Estimated by a model fitted to DFT

formula, theory, remark, work of separation [J/m²]
HoS(100) on cubic C(100), surrogate r²SCAN+rVV10, this method failed a lab check: work of separation, 2.1
AlP(111)A on RbDyS₂(0001), surrogate r²SCAN+rVV10, -, 0.3
Pm-3n Nb3Te(100) on R-3m Ca2PI(0001), surrogate r²SCAN+rVV10, this method failed a lab check: work of separation, 0.4
Li(110) on YVO4(110) (zircon structure), surrogate r²SCAN+rVV10, this method failed a lab check: a work of adhesion's change between two substrates, 1.3